Approximate values: calculated results with some random noise added.

The entry for the HfO2(001) [P4_2/nmc]/Mg3NF3(100) [Pm-3m] interface records the approximate r2SCAN+rVV10 work of interfacial separation as 1.0 J m⁻².
This section concerns F-43m CdSe(110) on Cmce Ba5Sb4(201), whose work of interfacial separation in approximate r2SCAN+rVV10 is 1.71 J m⁻².
Question: For Pnma MoO3(100) on Cmc21 Bi2SiO5(100), what is the work of interfacial separation in approximate r2SCAN+rVV10? Answer: about 0.06 J m⁻².
Next is the Ti5Si3(10-10) [P6_3/mcm]/Bi12SiO20(110) [I23] interface (remark: this method failed a lab check: work of separation), where approximate r2SCAN+rVV10 puts the work of interfacial separation at about 4.1 J m⁻².
With the approximate r2SCAN+rVV10 functional, the work of interfacial separation for the Ag3PS4(010) [Pmn2_1]/Tm2O2S(0001) [P-3m1] interface works out to 0.58 J m⁻².
Approximate r2SCAN+rVV10 work of interfacial separation for the PtGe(011) [Pnma]/Pb3O4(110) [Pbam] interface (remark: this method failed a lab check: work of separation): about 1.72 J m⁻².
Modelling the CrBr3 homobilayer with approximate r2SCAN+rVV10, one finds that the interlayer separation energy is 0.28 J m⁻².
According to approximate r2SCAN+rVV10, the work of interfacial separation for the TaB(111) [Cmcm]/Te(10-10) [P3_121] interface (remark: this method failed a lab check: work of separation) equals 1.78 J m⁻².
Based on approximate r2SCAN+rVV10, the work of interfacial separation for the MnF2(100) [P4_2/mnm]/AlInP2(112) [P-4m2] [zincblende (110)] interface is estimated at 0.80 J m⁻².
For the Ga2O3(10-11) [R-3c]/Na2HgO2(001) [I4/mmm] interface, the work of interfacial separation expected from approximate r2SCAN+rVV10 is about 0.5 J m⁻².
Applied to the Ir(100) [Fm-3m]/ScAlN2(110) [Pmc2_1] [wurtzite (10-10)] interface (remark: this method failed a lab check: work of separation), approximate r2SCAN+rVV10 gives the work of interfacial separation as 3.35 J m⁻².
Property: work of separation (WoS); system: Fe(110) on a MoO2(010) substrate; approximate r2SCAN+rVV10 value: about 3.11 J m⁻².
Going by approximate r2SCAN+rVV10, the work of interfacial separation for the TiSi2(010) [Cmcm]/Mg2Sn(111) [Fm-3m] interface (remark: this method failed a lab check: work of separation) should be about 1.11 J m⁻².
Applied to the NbPd3(001) [I4/mmm]/Na2S5(011) [Pnma] interface (remark: this method failed a lab check: work of separation), approximate r2SCAN+rVV10 gives the work of interfacial separation as 3.71 J m⁻².
Approximate r2SCAN+rVV10 | Mo(110) on a KCl(110) substrate (remark: this method failed a lab check: a work of adhesion's change between two substrates) | work of separation (WoS) | about 0.49 J m⁻²
